According to ML-r²SCAN with HSE06 band edges, the interface between IrSn2 and O-terminated diamond(110) (remark: this method failed a lab check) has an electron barrier of 3.70 eV.
At the ML-r²SCAN+rVV10 with HSE06 band edges level, the Pd(100)–monolayer Bi2Te3 interface (remark: this method failed a lab check) shows an electron barrier of -0.38 eV.
At the ML-r²SCAN level, Mg3NbZnPt3 (Pmc2_1) shows a plasma frequency of 3.69 eV.
According to ML-r²SCAN, the (103) surface of Ba2MnZn2As2O2 (I4/mmm) has a work function of 2.56 eV.
At the ML-r²SCAN+rVV10 level, RbNaPbCl6 (P312) shows a mean electron mass of 1.61 m_e.
At the ML-r²SCAN+rVV10 level, La2Y2CBi2 (I4/mmm) shows an estimated band gap of 0.00 eV.
According to an ML model of the study of adsorption in HSE06 (starting from r²SCAN's structures), the Ti3W2Si3 (0001) surface (P6_3/mcm) has an adsorption energy of CO by HSE06 of -2.79 eV.
According to ML-r²SCAN, BaHf8CdNiN8 (Cmcm) has an energy of formation of -1.56 eV/atom.
According to ML-HSE06, SrCu2GeS4 (Pmn2_1) has an estimated band gap of 2.30 eV.
At the ML-r²SCAN+rVV10 with HSE06 band edges level, a Ta3N5(110)/CuInS2(110) stack shows a valence offset (film less substrate) of -0.98 eV.
According to ML-r²SCAN+U, CuSc2GaO6 (C2/m) (remark: without LO-TO splitting) has a top optical phonon of 681 cm-1.
According to ML-r²SCAN, the interface between Re3B and AlGaN2(000-1) has an interface energy of 2.70 J/m².
According to an ML model of a dielectric-dependent hybrid+SOC, the junction between Y0.5La0.5ScO3 and SrTi0.5Sn0.5O3, strained to LaScO3 (001) (remark: this method failed a lab check) has a hole barrier from the first layer into the second of 0.20 eV.
At the ML-r²SCAN level, Hg5In2S8 (C2) shows a mean electron mass of 0.123 m_e.
According to ML-HSE06+SOC, the junction between Cd0.5625Zn0.4375Se and CdSe, strained to Zn0.625Cd0.375Se (001) (remark: this method failed a lab check) has a hole barrier from the first layer into the second of -0.10 eV.
According to ML-r²SCAN+rVV10, amorphous Si0.69Al0.15Zr0.1Sc0.06O0.99N0.61 (remark: a learned potential made the glass) has a density of 3.12 g/cm³.
At the ML-r²SCAN+rVV10 with HSE06 band edges level, P6/mmm HfB2(10-11) on I-42m Cu2CdSnS4(001) (remark: this method failed a lab check) shows an electron barrier of 0.32 eV.
According to an ML model of a learned potential, amorphous SiO2-Sc2O3-MgO-La2O3 (28.8 mol% MgO, 17.6 mol% Sc2O3 and 13.1 mol% La2O3, balance SiO2) has a density of 3.93 g/cm³.
According to ML-HSE06, Rb3PO3S (R3c) has a static permittivity of 6.53.
According to ML-r²SCAN, a neutral vacancy on the Si sublattice (V_Si) in TbMnSi (P4/nmm) (μ_Si at the Si-rich limit) has a defect formation energy of 3.30 eV.
According to ML-r²SCAN, Pt with K in solid solution (600 K) has a free energy of segregation to grain boundaries of -1.30 eV.
At the ML-r²SCAN+rVV10 level, SrO2(001)/Si3Ge(210) [diamond structure (310)] (remark: this method failed a lab check) shows a work of separation of 3.39 J/m².
According to ML-r²SCAN+rVV10, Sr4AsS2Cl (I4/mmm) has a mean electron mass of 0.40 m_e.
According to an ML model of a learned potential, amorphous Al0.55Si0.45O1.21N0.34 has a density of 2.75 g/cm³.
At the ML-r²SCAN+rVV10 with HSE06 band edges level, Cmcm YGe3(010) on F-43m SiC(110) (remark: this method failed a lab check) shows an electron barrier of 0.62 eV.
At the ML-r²SCAN level, Ti7WRu6 (R-3) shows a plasma frequency of 4.16 eV.
According to ML-r²SCAN with HSE06's shift, amorphous Al0.94Ca0.06O0.59N0.59 (remark: a learned potential made the glass; this method failed a lab check) has an estimated Tauc gap of 4.14 eV.
At the ML-r²SCAN level, K2TaMoO6 (R32) shows a phonon-limited resistivity at 300 K of 31.4 μΩ cm.
According to ML-HSE06+SOC, the junction between GaSb0.6875As0.3125 and ZnTe0.125S0.875, strained to Ge (110) (remark: this method failed a lab check) has an electron barrier from the first layer into the second of 0.10 eV.
At the ML-r²SCAN+U+rVV10 level, the KFeO2 (100) surface (Pmmn) shows an ionization energy of 3.75 eV.
According to ML-r²SCAN, Mg6Al14V5Ir4 (P-62m) has an energy of formation of -0.41 eV/atom.
At the ML-RPBE level, the (10-10) surface of La5CrPb3 (P-62m) shows an adsorption energy of O by RPBE of -2.89 eV.